ML estimates for known or invented materials (not calculations).

ML-r2SCAN meta-GGA run on Ba2CoN2 (space group I4/mmm), at 300 K finished: isotopically pure lattice thermal conductivity = 3.23 W/(m K)
ML-r2SCAN meta-GGA run on Li5Nb5WO18 (space group P3) finished: mean lattice thermal conductivity with one isotope of each element at 300 K by the Boltzmann equation in r2SCAN = 3.22 W/(m K)
ML-r2SCAN+U run on Li9Mn3Al2BiO18 (space group C2), absolute temperature 300 K finished: isotopically pure lattice thermal conductivity = 5.8 W/(m K)
ML-r2SCAN+rVV10 run on InGe2SbTe6 (space group P312) finished: mean lattice thermal conductivity with one isotope of each element at 300 K by the Boltzmann equation in r2SCAN = 1.43 W/(m K)
ML-r2SCAN meta-GGA run on Gd2Ge2O7 (gadolinium pyrogermanate) (space group Pnma), absolute temperature 300 K finished: isotopically pure lattice thermal conductivity = 4.5 W/(m K)
ML-r2SCAN meta-GGA run on Cd3Sn2O7 (space group Cmc2_1), absolute temperature 300 K finished: isotopically pure lattice thermal conductivity = 3.4 W/(m K)
ML-r2SCAN meta-GGA run on BaLuCuSe2S (space group Cmcm), absolute temperature 300 K finished: isotopically pure lattice thermal conductivity = 2.61 W/(m K)
ML-r2SCAN+rVV10 run on BaCaSi3O8 (space group Pm), temperature: 300 finished: mean lattice thermal conductivity with one isotope of each element at 300 K by the Boltzmann equation in r2SCAN = 1.54 W/(m K)
ML-r2SCAN meta-GGA run on Fr9LiMg28AlP23 (space group Cm), absolute temperature 300 K finished: isotopically pure lattice thermal conductivity = 1.42 W/(m K)
ML-r2SCAN meta-GGA run on CsLaS2 (space group R-3m) finished: mean lattice thermal conductivity with one isotope of each element at 300 K by the Boltzmann equation in r2SCAN = 2.80 W/(m K)
ML-r2SCAN meta-GGA run on Sr3U2N6 (space group C2/m) finished: mean lattice thermal conductivity with one isotope of each element at 300 K by the Boltzmann equation in r2SCAN = 5.4 W/(m K)
ML-r2SCAN meta-GGA run on CaY2Ir4Se8S2 (space group P31m), at 300 K finished: isotopically pure lattice thermal conductivity = 1.91 W/(m K)
ML-r2SCAN meta-GGA run on GeSi2Se6 (space group C2/c), at 300 K finished: isotopically pure lattice thermal conductivity = 1.70 W/(m K)
ML-r2SCAN+rVV10 run on Mg2SnS4 (space group I-4), absolute temperature 300 K finished: isotopically pure lattice thermal conductivity = 7.0 W/(m K)
ML-r2SCAN+U run on FrLiMn2Si4O12 (space group C2/m), at 300 K finished: isotopically pure lattice thermal conductivity = 4.6 W/(m K)
ML-r2SCAN+rVV10 run on MgZn2S3 (space group C2/c), temperature: 300 finished: mean lattice thermal conductivity with one isotope of each element at 300 K by the Boltzmann equation in r2SCAN = 5.5 W/(m K)